| Crystal | Method | Valence offset (film less substrate) [eV] |
|---|---|---|
| orthorhombic GeSe(100) on cubic ZnTe(110) | ML-r²SCAN+rVV10 with HSE06 band edges | 0.48 |